Estimates, from a fitted model

# ML-estimated bandgap [eV]; ML-estimated enthalpy of formation [eV per atom]; ML-estimated volume modulus [GPa]
Li₃RbSe₂ [C2/m] 3.52 -1.42 27
O₆Se₂Si 5.75 -1.57 39
Se₄SrY₂ 2.38 -2.22 57
Sb₀.₈Ta₀.₂O₂ 3.52 -1.88 66
K₁.₉₂Na₀.₀₈La₂Ti₃O₁₀ 3.47 -3.31 120
Cu₁.₈Ni₀.₂O 2.41 -0.65 120
Rb2TeCl0.82F5.18 4.10 -2.40 17
Ce₀.₂W₀.₈O₂ 1.34 -2.41 170
Ba₀.₂Mg₀.₈S 3.81 -1.85 57
Li₂MgO₄Te 4.32 -2.11 55
ZnS₀.₃₄O₀.₆₆ 2.87 -1.52 110
Ta₂H₁₅N₅.₉₄B₀.₀₆Cl₇ 3.65 -0.75 15
Au₂Cs₃S₁₀Sb₅ 1.98 -0.56 19
Bi₀.₂B₁.₈Se₂.₇₃S₀.₂₇ 1.77 -0.25 23
Ba₀.₆₇Cr₀.₂₂Ti₀.₉₅V₀.₀₅O₃ 2.42 -3.27 110
Tl2Zn3Se4 1.97 -0.65 33
CuGa₀.₂Cr₀.₈O₂ 2.99 -1.70 160
Ge₀.₁₃TePb₀.₈₇ 0.30 -0.33 40
Ag₂F₂O₆S₂Zr 3.53 -1.82 37
CuS₃Zr 1.35 -1.24 48
Co₃O₁₂SrTi₄ [Im-3] 1.80 -2.73 200
Mg2AgInS4 2.81 -1.09 57
MnO₃Ru 0.83 -1.53 180
Co₂Te₂.₉₁Se₀.₀₉O₈ 3.48 -1.21 44
Ru₀.₅Hf₀.₅Br₀.₅O₁.₅ 1.16 -2.17 72
AgSe₄Tl₂V 1.13 -0.45 26
SrReF9 3.56 -2.70 25
Al0.8In0.2P 2.41 -0.69 80
K2AgBr3 4.08 -1.53 20
ClCs₆Gd₂₁Te₃₄ 1.26 -1.62 28
Pb₀.₅Sn₀.₅Se 0.23 -0.46 48
PbS₀.₄Se₀.₆ [Fm-3m] 0.26 -0.50 52